ML-r²SCAN gives the (100) surface of intermetallic Pt6AgSn (P4/mmm) a vacuum work function of 4.98 eV.